| Compound | Symmetry | Theory | Result |
|---|---|---|---|
| In6AsP5 | Cm, #8 | ML-r²SCAN | ε_elec from r2SCAN 10.0 |
| Rb4Re2S9 | P4/n | ML-r2SCAN0 | ε∞ 3.83 |
| Hf2Sb2O7 | Cc, #9 | ML-r²SCAN | ε_elec from r2SCAN 4.93 |
| lithium zirconium antimonide (Li11ZrSb5) | Cm, #8 | ML-r²SCAN | ε∞ 9.5 |
| Cu2Al2Te3Se | C2 | ML-r²SCAN | ε_elec from r2SCAN 8.3 |
| Rb2CuAsO4 | P21/m | ML-HSE | ε∞ 2.70 |
| SrLiTeF | P4/nmm, #129 | ML-r²SCAN | ε∞ 4.36 |
| rhodium palladium fluoride (Rh2PdF12) | P-1, #2 | ML-HSE | ε∞ 3.43 |
| ZnCoSi2O6 | C2/c, #15 | ML-HSE | ε∞ 3.04 |
| LiGaCO4 | C2/c | ML-r²SCAN | ε∞ 2.77 |
| AgHg3SbO6 | R-3c, #167 | ML-r²SCAN | ε∞ 4.90 |
| C17H16N2O4S | P-1, #2 | ML-HSE | ε∞ 2.95 |
| magnesium zinc sulfide (MgZn4S5) | P3m1, #156 | ML-HSE | ε∞ 4.83 |
| C11H11N3O7 | P-1, #2 | ML-HSE | ε∞ 2.86 |
| Rb2In2B2P4O16(OH)2 | P-1, #2 | ML-r²SCAN | ε_elec from r2SCAN 2.57 |
| Sn2SiTe6 | C2/c | ML-r²SCAN | ε_elec from r2SCAN 11.1 |
| FeGe4P4 | P1, #1 | ML-r²SCAN | ε_elec from r2SCAN 16.7 |
| potassium bromide (KBr) | Cmcm, #63 | ML-HSE | ε∞ 2.55 |
| SrCa3Sb4S8F4 | P1, #1 | ML-r²SCAN | ε_elec from r2SCAN 6.92 |
| GaNbO3 | P-1 | ML-HSE | ε∞ 6.06 |
| BaCuAsS3 | Pbam, #55 | ML-r²SCAN | ε∞ 6.55 |
| Ba2La2NbAs5 | Pnma | ML-r2SCAN and r2SCAN+rVV10 | ε∞ 12.6 |
| zinc tin platinum oxide (Zn5Sn3Pt4O15) | P6_3cm, #185 | ML-r2SCAN+U and HSE06 | ε∞ 5.01 |
| MgB12F2 | Imma | ML-HSE | ε∞ 5.90 |
| PbN2Br2 | Pca2_1, #29 | ML-r2SCANh | ε∞ 3.75 |
| Rb2AuSb | Cmcm | ML-HSE | ε∞ 6.32 |
| cadmium manganese telluride (CdMnTe2) | P-4m2, #115 | ML-HSE | ε∞ 6.61 |
| indium gallium oxide (InGaO3) | P6_3/mmc, #194 | ML-HSE | ε∞ 3.86 |
| calcium yttrium tin nitride (CaY2SnN4) | Cmmm, #65 | ML-r²SCAN | ε_elec from r2SCAN 7.36 |
| La2Re2Sb2Cl5O12 | P-1, #2 | ML-r²SCAN | ε∞ 4.03 |
| sodium europium copper fluoride (NaEuCu2F8) | I422, #97 | ML-r²SCAN | ε_elec from r2SCAN 2.69 |
| Ba3Nb6ZnH2O20 | P21/c | ML-r2SCAN and r2SCAN+rVV10 | ε∞ 4.46 |